Machine-learning estimates, not calculations

Within surrogate r²SCAN+rVV10, P63/mmc Hf(0001) on P63/mmc ScTe(10-10) is found to have a work of separation W_sep of 1.48 J m⁻².
Within surrogate r²SCAN+rVV10, orthorhombic MoGe2(101) on top of tetragonal NbAs(001) is found to have a work of separation W_sep of 4.27 J m⁻².